Surrogate-model predictions

Compound	Method	Remark	Work of separation [J/m²]
Al (111)/Ta-terminated ε-TaN-type TaN (0001)	ML-r2SCAN+rVV10	this method has passed no lab check, and failed one on pairs that react	4.52
4H SiC (10$\bar{1}$0)/RbTmO$_2$ (0001) (R$\bar{3}$m) interface	ML-r2SCAN+rVV10	-	0.49
R-3m NaN3(01-12) on I-4 Cu2ZnSnS4(100)	ML-r2SCAN+rVV10	-	0.21
ErMg (110) (Pm$\bar{3}$m)/Th$_3$Sb$_4$ (110) (I$\bar{4}$3d) interface	ML-r2SCAN+rVV10	this method failed a lab check: work of separation	1.74
PtTe (0001) (R$\bar{3}$m)/Ba$_3$P$_4$ (010) (Fdd2) interface	ML-r2SCAN+rVV10	this method failed a lab check: work of separation	0.65
PtGe$_2$ (110) (Pnnm)/PdCoO$_2$ (01$\bar{1}$2) (R$\bar{3}$m) interface	ML-r2SCAN+rVV10	-	1.48
RbDyS$_2$ (0001) (R$\bar{3}$m)/KDyS$_2$ (0001) (R$\bar{3}$m) interface	ML-r2SCAN+rVV10	-	1.23
ScB$_2$ (10$\bar{1}$1) (P6/mmm)/Cu$_3$TaS$_4$ (110) (P$\bar{4}$3m) interface	ML-r2SCAN+rVV10	this method failed a lab check: work of separation	1.53